Machine-learning estimates, not calculations

* monoclinic HfO2 in P21/c, C on O's site next to Mo on Hf's site: ML-estimated HSE06 (remark: shallow levels aren't counted) (0/+3) transition level above the valence band 2.34 eV
* diamond cubic Si in Fd-3m, Pd on Si's site next to Pt on Si's site: ML-HSE06 (remark: shallow levels aren't counted) (0/+1) donor level above the valence band 0.27 eV